Estimates from a network trained on simulations for known or invented materials (not first-principles results).

crystal; symmetry; system; theory; remark; transition level above valence band (0/-1) [eV]
Ca4 O9 Ta2; P21/c; Ni dopant on a Ca site (NiCa); ML-r²SCAN with HSE06 band edges; further charges may be stable; 4.37
Cu1 P3 S2; Cc; Cu on the S site (CuS); ML-DD-RSH-CAM; further charges may be stable; 1.46
O2 Sn1; Pbcn; Al dopant on a Sn site (AlSn); ML-DD-RSH-CAM; further charges may be stable; 2.39
Ce1 Cs1 S3 Si2 Te1; P-6m2; missing Ce atom (VCe); ML-HSE06; further charges may be stable; 0.71
Al2 Ru3 Si3; P-1; Pt dopant on a Si site (PtSi); ML-r²SCAN with HSE06 band edges; further charges may be stable; 0.10
Ag2 Er1 Se4 Tb1; Cmm2; Mg dopant on a Tb site (MgTb); ML-HSE06; "further charges may be stable; 4f levels left out"; 0.01
As2 Li1 O7 Y1; C2; missing Li atom (VLi); ML-r²SCAN with HSE06 band edges; further charges may be stable; 1.59
Ba1 F6 Si1; R-3m; As dopant on a Si site (AsSi); ML-r²SCAN with HSE06 band edges; further charges may be stable; 5.44
CaAgSbTe3; P21/m; F on Te's site; ML-HSE06; further charges may be stable; 0.75
C8H4F3I; C2/m; S on F's site; ML-HSE06; further charges may be stable; 2.35
La2MoO6; I41/acd; N on O's site; ML-HSE06; further charges may be stable; 1.49
Bi3 Ni3 P1 Pt1 Zr3; P31; missing Ni atom (VNi); ML-HSE06; further charges may be stable; 0.21
Mg4Te3Se; Pmn21; Li on Mg's site; ML-r²SCAN+rVV10 with HSE06 band edges; further charges may be stable; 0.83
Bi6 O12 W1; R-3; interstitial H atom (H(i)); ML-DD-RSH-CAM; further charges may be stable; 3.56
O2 Si1; I-42d; interstitial H atom (H(i)); ML-HSE06; further charges may be stable; 5.35
Ag1 Rb1 Se4; P212121; I dopant on a Se site (ISe); ML-DD-RSH-CAM; further charges may be stable; 1.26
AgMg2AlTe4; I-42m; Ag on Mg's site; ML-r²SCAN+rVV10 with HSE06 band edges; further charges may be stable; 0.58
In2 O9 Sc4; P-3c1; C dopant on an O site (CO); ML-HSE06; further charges may be stable; 3.24
Ga2 Sr1 Te4; Cccm; Mn dopant on a Sr site (MnSr); ML-r²SCAN+rVV10 with HSE06 band edges; further charges may be stable; 1.29
Zn3TeSe2; P3m1; Hg on Zn's site; ML-HSE06; further charges may be stable; 1.64
Pt1 S2; P-3m1; C dopant on a S site (CS); ML-r²SCAN+rVV10 with HSE06 band edges; further charges may be stable; 0.88
Li2MnS3; C2/m; S vacancy; ML-r²SCAN+rVV10 with HSE06 band edges; further charges may be stable; 1.09
NOS2Y3; C2/m; manganese incorporated on the yttrium sublattice; ML-r²SCAN with HSE06 band edges; further charges may be stable; 1.75
BaPbP2O7; Pnma; Pb on P's site; ML-r²SCAN with HSE06 band edges; further charges may be stable; 1.72
Nb2 S9; P-1; Br dopant on a S site (BrS); ML-r²SCAN+rVV10 with HSE06 band edges; further charges may be stable; 0.56
ZrW2O8; P213; interstitial H; ML-HSE06; further charges may be stable; 4.58
Li2Tl2ThS4; C2/m; S on Li's site; ML-HSE06; further charges may be stable; 0.83
Mo1 S4 W1; Amm2; interstitial H atom (H(i)); ML-r²SCAN+rVV10 with HSE06 band edges; further charges may be stable; 1.25
B1 Cl2 O3 Rb1 Zn2; R32; O on the Cl site (OCl); ML-r²SCAN with HSE06 band edges; further charges may be stable; 2.97
K1 S2 Y1; R-3m; N dopant on a S site (NS); ML-r²SCAN+rVV10 with HSE06 band edges; further charges may be stable; 0.90
Ni1 O2 Sr1; Cmcm; Cl dopant on an O site (ClO); ML-HSE06; further charges may be stable; 2.21
Li2O; Pnma; N on O's site; ML-r²SCAN with HSE06 band edges; further charges may be stable; 2.60